Estimates from a network trained on simulations for possibly hypothetical materials

With ML-HSE06, we obtain for scheelite-type GdAsO₄ a predicted band gap of 6.23 eV. Calculations on N substituting for O (NO) in La₂Si₂O₇ in P1̄, no. 2 with ML-r²SCAN with HSE06 band edges (remark: further charges may be stable) yield a transition level above valence band (0/-1) of 2.17 eV. Calculations on amorphous Ti60La34Hf6 oxide with ML-r²SCAN+rVV10 (remark: a learned potential made the glass) yield a density of 5.23 g/cm³. Calculations on Al(111) on InTaO4(−111) (wolframite structure) with ML-r²SCAN+rVV10 with HSE06 band edges yield an electron barrier of 1.34 eV. Calculations on antisite Te on the Zn sublattice (TeZn) in ordered Mg₀.₅Zn₀.₅Te in Cm, no. 8 (in the growth that favours it most) with ML-r²SCAN+rVV10 with HSE06 band edges (remark: further charges may be stable) yield a formation energy with Fermi level in mid gap of 1.68 eV. With ML-r²SCAN+rVV10, we obtain for BaSn₂Te₃ in P3̄m1, no. 164 a hole mass of 0.269 m_e. With ML-r²SCAN, we obtain for PbAl₂SiS₄ in P3₂21, no. 154 a bulk modulus of 37.3 GPa. Calculations on Br on O's site in Bi2O2BrCl in P4mm with ML-r²SCAN with HSE06 band edges (remark: further charges may be stable) yield a transition level above valence band (0/-1) of 3.12 eV. Calculations on the (0 1 0) surface plane of LiZrVN₃ in Cmcm, no. 63 with ML-PBEsol yield a surface energy of 0.80 J/m². Calculations on the As–In antisite pair in ordered InAs₀.₂₅P₀.₇₅ in Cc, no. 9 (charge: 0) with ML-r²SCAN yield an energy to exchange two nearby atoms of 3.10 eV. Calculations on the AgTaO₃/KTaO₃ heterojunction, strained to SrTiO₃ (001) with an ML model of a dielectric-dependent hybrid + SOC (remark: this method failed a lab check) yield a hole barrier from the first layer into the second of 0.80 eV. Calculations on Tl₂PtBrCl₅ in Fmm2, no. 42 with ML-HSE06 yield a predicted band gap of 2.27 eV. With ML-HSE06 + SOC, we obtain for the In₀.₃₇₅Al₀.₁₈₇₅Ga₀.₄₃₇₅As/In₀.₅₆₂₅Al₀.₄₃₇₅As₀.₀₆₂₅P₀.₉₃₇₅ heterojunction, strained to In₀.₃₇₅Al₀.₆₂₅As (001) (remark: this method failed a lab check) a hole barrier from the first layer into the second of 0.48 eV. Calculations on amorphous Ba29As5Si61S5 with an ML model of a learned potential yield a density of 4.30 g/cm³. With ML-r²SCAN on a learned potential's paths, we obtain for Ba migration by the vacancy mechanism in BaLa3CuTe2 in Cmcm (path: the easiest) a migration barrier of 1.01 eV. Calculations on the (1 0 0) surface plane of Be₂CoO₄ in Pnma, no. 62 (from the bulk band edges) with ML-HSE06 yield an ionization energy of 8.52 eV.